Surrogate-model predictions for materials that may not exist:

We ran ML-r²SCAN+rVV10 on a-Al$_{0.47}$Hf$_{0.46}$Zr$_{0.07}$O$_{0.864}$N$_{0.601}$ (remark: a learned potential made the glass) and found that its density is 6.9 g/cm³.
We ran ML-r²SCAN+rVV10 on Ba$_2$BiAlSe$_5$ [Pnma] (remark: without LO-TO splitting) and found that its highest zone-center phonon is 403 cm⁻¹.
We ran ML-r²SCAN+rVV10 with HSE06 band edges on a film of CuPd (110) on Y$_2$SiO$_5$ ($\bar{1}$11) (X2 oxyorthosilicate structure) and found that its electron barrier is 3.4 eV.
We ran ML-r²SCAN+rVV10 on the (310) face of Sc$_3$SB [Pm$\bar{3}$m] and found that its work function is 3.1 eV.
When a film of amorphous Hf$_{0.8}$B$_{0.2}$O$_{1.9}$ on Ga$_2$AsSb is calculated with ML-r²SCAN with hybrid band edges (remark: a learned potential made the glass; this method failed a lab check), the electron barrier is 2.7 eV.
We ran ML-GGA-PBEsol on the (112) face of K$_2$In$_2$BiAs [P4/nmm] and found that its work function is 3.2 eV.
When the (210) face of BaAuIn [F$\bar{4}$3m] is calculated with ML-r²SCAN, the work function is 2.7 eV.
When RaSi6As8 [Imm2] is calculated with ML-r²SCAN, the hole mass is 0.6 m_e.
We ran ML-r²SCAN on amorphous 41PbO-37ZrO$_2$-22BaO (mol%) (remark: a learned potential made the glass) and found that its static dielectric constant is 19.
When ScIn$_3$/ZnSe (110) is calculated with ML-r²SCAN with HSE06 band edges (remark: this method failed a lab check), the electron barrier is 0.6 eV.
We ran ML-HSE06 + spin-orbit coupling on the AlAsP (P fraction 0.25)/AlGaAs (Al fraction 0.8125) heterojunction, pseudomorphic on GaSb(001) (remark: this method failed a lab check) and found that its hole barrier from the first layer into the second is -0.1 eV.
When SnTiC$_2$ [Pm$\bar{3}$m] is calculated with ML-r²SCAN, the bulk modulus is 208 GPa.